Output of a DFT surrogate for possibly hypothetical materials (not first-principles results)

ML-r²SCAN+rVV10 run on amorphous Sb₈Te₄₆Se₄₆ (remark: a learned potential made the glass) finished: density (d) = 5.25 g/cm³
ML-r²SCAN run on amorphous Ga₆Si₆₇B₂₇ (remark: a learned potential made the glass) finished: density (d) = 4.08 g/cm³
ML-r²SCAN+rVV10 run on amorphous Si46La31Y23 oxynitride with 24% N (remark: a learned potential made the glass) finished: density (d) = 4.67 g/cm³
ML-r²SCAN+rVV10 run on amorphous 79.3SiO₂·11.7B₂O₃·8.9SrO (remark: a learned potential made the glass) finished: density (d) = 2.37 g/cm³